amorphous Al48Mg48Nb4 oxide
functional: ML-r2SCAN+rVV10
remark: a learned potential made the glass
energy of formation from the elements: -3.1 eV/atom

amorphous Sn68Si22In10 oxide
functional: ML-r2SCAN+rVV10
remark: a learned potential made the glass
energy of formation from the elements: -2.0 eV/atom

amorphous Al55Si38Ta7 oxide
functional: ML-r2SCAN+rVV10
remark: a learned potential made the glass
energy of formation from the elements: -3.1 eV/atom

melt-quenched amorphous Sn$_{18.6}$Si$_{11.9}$In$_{3.4}$O$_{66.1}$
functional: ML-r2SCAN+rVV10
remark: a learned potential made the glass
energy of formation from the elements: -2.1 eV/atom

melt-quenched amorphous B$_{3}$Se$_{2}$ (density 2.551 g/cm³)
functional: ML-r2SCAN+rVV10
remark: a learned potential made the glass
energy of formation from the elements: 0.1 eV/atom

melt-quenched amorphous lanthanum-antimony-tellurium-selenium (10 at.% La, 47 at.% Sb, 34 at.% Te and 9 at.% Se)
functional: ML-r2SCAN+rVV10
remark: a learned potential made the glass
energy of formation from the elements: -0.2 eV/atom

amorphous Sb51Si14In7Sn28
functional: ML-r2SCAN+rVV10
remark: a learned potential made the glass
energy of formation from the elements: 0.1 eV/atom

melt-quenched amorphous yttrium-copper-hydrogen (60 at.% Y, 36 at.% Cu and 4 at.% H, density 3.420 g/cm³)
functional: ML-r2SCAN+rVV10
remark: a learned potential made the glass
energy of formation from the elements: 0.1 eV/atom